Output of a DFT surrogate for real and hypothetical materials (not simulated directly):

| Crystal | Method | Remark | Threshold shift [V] |
|---|---|---|---|
| amorphous SiO2/HfO2 interface modified by an oxide layer of 75 at.% Ac and 25 at.% Al on a cation basis | ML-r²SCAN | a learned potential made the glass; this method failed a lab check; the HfO2 is largely crystalline | -0.48 |
| amorphous SiO2/HfO2 interface modified by an oxide layer of 50 at.% Ge and 50 at.% Ca on a cation basis | ML-r²SCAN | a learned potential made the glass; this method failed a lab check; the HfO2 is largely crystalline | -0.47 |
| amorphous SiO2/HfO2 interface modified by an oxide layer of 75 at.% Tc and 25 at.% Ho on a cation basis | ML-r²SCAN | a learned potential made the glass; this method failed a lab check; the HfO2 is largely crystalline | -0.23 |
| amorphous SiO2/HfO2 interface modified by an oxide layer of 50 at.% Sn and 50 at.% Tm on a cation basis | ML-r²SCAN | a learned potential made the glass; this method failed a lab check; the HfO2 is largely crystalline | -0.13 |
| amorphous SiO2/HfO2 interface modified by an oxide layer of 75 at.% Zr and 25 at.% Nd on a cation basis | ML-r²SCAN | a learned potential made the glass; this method failed a lab check; the HfO2 is largely crystalline | -0.22 |
| amorphous SiO2/HfO2 with an oxide layer of 50% Ce and 50% La | ML-r²SCAN | a learned potential made the glass; this method failed a lab check; the HfO2 is largely crystalline | -0.54 |
| amorphous SiO2/HfO2 interface modified by an oxide layer of 75 at.% B and 25 at.% Lu on a cation basis | ML-r²SCAN | a learned potential made the glass; this method failed a lab check; the HfO2 is largely crystalline | -0.18 |
| amorphous SiO2/HfO2 with an oxide layer of 75% P and 25% Li | ML-r²SCAN | a learned potential made the glass; this method failed a lab check; the HfO2 is largely crystalline | -0.71 |
| amorphous SiO2/HfO2 interface modified by an oxide layer of 75 at.% Mg and 25 at.% Nd on a cation basis | ML-r²SCAN | a learned potential made the glass; this method failed a lab check; the HfO2 is largely crystalline | -0.42 |
| amorphous SiO2/HfO2 with an oxide layer of 75% Ag and 25% B | ML-r²SCAN | a learned potential made the glass; this method failed a lab check; the HfO2 is largely crystalline | -0.87 |
| amorphous SiO2/HfO2 interface modified by an oxide layer of 75 at.% Ba and 25 at.% Sn on a cation basis | ML-r²SCAN | a learned potential made the glass; this method failed a lab check; the HfO2 is largely crystalline | -1.10 |
| stack with a mixed oxide of scandium (50%) and tantalum (50%) between amorphous SiO2 and amorphous HfO2 at a coverage of 10.9×10¹⁴ cations/cm² | ML-r²SCAN | a learned potential made the glass; this method failed a lab check; the HfO2 is largely crystalline | -0.09 |
| amorphous SiO2/HfO2 interface modified by an oxide layer of 75 at.% Al and 25 at.% Ra on a cation basis | ML-r²SCAN | a learned potential made the glass; this method failed a lab check; the HfO2 is largely crystalline | -0.33 |
| amorphous SiO2/HfO2 interface modified by an oxide layer of 75 at.% B and 25 at.% Ti on a cation basis | ML-r²SCAN | a learned potential made the glass; this method failed a lab check; the HfO2 is largely crystalline | -0.10 |
| amorphous SiO2/HfO2 interface modified by an oxide layer of 75 at.% Ag and 25 at.% Sc on a cation basis | ML-r²SCAN | a learned potential made the glass; this method failed a lab check; the HfO2 is largely crystalline | -0.85 |
| amorphous SiO2/HfO2 interface modified by an oxide layer of 50 at.% Nd and 50 at.% Hg on a cation basis | ML-r²SCAN | a learned potential made the glass; this method failed a lab check; the HfO2 is largely crystalline | -0.74 |